Estimated by a model fitted to DFT

* monoclinic HfO2 (P21/c), Ca on Hf's site next to Ca on Hf's site: surrogate HSE06 binding energy Eb for Ca_Hf^{0} + Ca_Hf^{0} + h⁺ → (Ca_Hf–Ca_Hf)^{+1} (positive if bound) 0.81 eV